# Surrogate-model predictions for real and hypothetical materials (not first-principles results)

With ML-r2SCAN and HSE06, we obtain for MoI₂O₆ in P1̄ an ionic dielectric constant of 14.
Calculations on Zr₄Rh₃W intermetallic in I4/mmm with ML-DFT-r2SCAN yield a 13 component of the elastic stiffness tensor in Voigt notation of 133 GPa.
Calculations on Cs₈As₂Se in Immm with ML-r2SCAN+rVV10 shifted to the HSE06 gap yield a RI (long-wavelength limit) of 2.4.
With ML-HSE06 with spin–orbit coupling, we obtain for the Zn₀.₁₈₇₅Cd₀.₈₁₂₅Te/MgTe heterojunction, strained to MgSe₀.₁₈₇₅Te₀.₈₁₂₅ (110) an estimated E_g(second layer) of 3.1 eV.
With ML-r2SCAN+rVV10, we obtain for Li₃SeO₄K in P2₁/m a 13 component of the elastic stiffness tensor in Voigt notation of 24 GPa.
With ML-DFT-r2SCAN, we obtain for Ti2W2Pt2C3 in P-3m1 a mass density of 14 g/cm3.
Calculations on SnCr₂TeO₈ in Cmmm with ML-r2SCAN+U and HSE06 yield an ionic dielectric constant of 6.
With ML-r2SCAN+U, we obtain for GeSb₂O₅ in C2/c an estimated band-gap energy (incl. SOC) of 3.4 eV.
With ML-r2SCAN+rVV10, we obtain for a K₃As (101̄0)/Hg₂GeO₄ (011) [Imma] [spinel (111)] junction a potential step due to the interface dipole of -3.2 eV.
With ML-DFT-HSE06, we obtain for the rubidium thallium iron fluoride Rb₃Tl₂Fe₃F₁₄ in I4/m a normal-incidence reflectance below the band gap of 0.051.
With ML-r2SCAN with HSE06 band edges, we obtain for the Sc₃RuC₄/O-terminated diamond (001) metal-semiconductor junction (remark: this method failed a lab check) a Φ_Bp of 1.9 eV.
Calculations on ordered CsIn₀.₅Ga₀.₅S₂ in I4̄ with ML-r2SCAN+rVV10 yield a m_h* along c of 1.9 m_0.